Estimates, from a fitted model

# ML-estimated modulus of rigidity [GPa]; ML-estimated thermal expansion coefficient [10⁻⁶/K]
cubic Fe(InO2)2 (Fd-3m) | 53, 6.2
Ni4Sb7.65Sn4.35 | 40.5, 13.8
Hf3Al0.4Sc0.6CO | 103, 7.9
Na2WO3 | 58, 16.2
monoclinic Sr9Zn4Ba2O14 (C2/m) | 46.8, 13.4
Ge3S | 23.7, 13.0
As2FeNiZn | 41.2, 14.2
MoF4 | 23.7, 18.4
K9Rh3As8O29 | 19.6, 23.3
Bi0.05Fe2.875Ca0.081Mg0.069Al1.9Si3O12 | 95, 5.3
BaSiS3 | 15.4, 15.9
triclinic Mo3P2O11 (P-1) | 52, 7.2
Nd0.3La0.7GaO3 | 75, 10.3
B6As0.03P0.97 | 199, 5.5
Ag5B19O31 | 32.3, 11.9
Zr0.8Ti0.2NiSb | 62, 11.4
SiB2 | 136, 5.3
In0.98Hg0.02CrO3 | 96, 9.0
GePbS2 | 17.5, 13.3
Co3Fe2O12Si3 | 76, 7.5
Fe2Te3O8 | 21.6, 12.6
Y2Fe15Ga2 | 58, 11.4
Ta2BS | 128, 7.4
Hf0.75Zr0.25N1.33 | 145, 7.3